Estimates for ideal, clean interfaces

Task: estimate the ML-r2SCAN+rVV10 result for P63/mmc Ti2GaN(0001) on Pn-3m SiC2N4(111) (remark: this method failed a lab check: work of separation).
Answer: work of interfacial separation 2.31 J/m^2

Q: What does ML-r2SCAN+rVV10 give for Nb$_3$Au (100) (Pm$\bar{3}$n) on top of HoRh (110) (Pm$\bar{3}$m)?
A: The work of interfacial separation is 3.34 J/m^2.

Task: estimate the ML-r2SCAN+rVV10 result for In (101) (I4/mmm) on top of BaTiO$_3$ (100) (Amm2) (remark: this method failed a lab check: work of separation).
Answer: work of interfacial separation 0.7 J/m^2

Task: estimate the ML-r2SCAN+rVV10 result for Cu$_2$O (110) (Pn$\bar{3}$m) on top of GdInO$_3$ (10$\bar{1}$0) (P6$_3$cm).
Answer: work of interfacial separation 1.63 J/m^2

Task: estimate the ML-r2SCAN+rVV10 result for NbP (101) (I4$_1$md) on top of Sc$_3$InN (111) (Pm$\bar{3}$m).
Answer: work of interfacial separation 3.41 J/m^2

Q: What does ML-r2SCAN+rVV10 give for Pm-3m HoTl(100) on P63/mmc Mg(0001)?
A: The work of interfacial separation is 1.67 J/m^2.

Q: What does ML-r2SCAN+rVV10 give for Sr$_2$TiO$_4$ (001) (K2NiF4 type) covered by Cu$_3$Au (111) (remark: this method failed a lab check: a work of adhesion's change between two substrates)?
A: The work of separation (WoS) is 0.91 J/m^2.

Q: What does ML-r2SCAN+rVV10 give for Rh (100) (Fm$\bar{3}$m) on top of Nb$_5$Si$_3$ (110) (I4/mcm)?
A: The work of interfacial separation is 5.32 J/m^2.

Q: What does ML-r2SCAN+rVV10 give for R3m NiS(11-20) on Fm-3m ThP(100)?
A: The work of interfacial separation is 1.88 J/m^2.

Q: What does ML-r2SCAN+rVV10 give for Fm-3m HfO2(111) on F-43m BeSe(111)A?
A: The work of interfacial separation is 1.82 J/m^2.

Q: What does ML-r2SCAN+rVV10 give for Ir(001) on B-ended NbB2(0001) (aluminium diboride structure) (remark: this method has passed no lab check, and failed one on pairs that react)?
A: The work of separation (WoS) is 5.16 J/m^2.

Task: estimate the ML-r2SCAN+rVV10 result for Pm-3m ScPd3(100) on R-3m RbYS2(11-20) (remark: this method failed a lab check: work of separation).
Answer: work of interfacial separation 1.24 J/m^2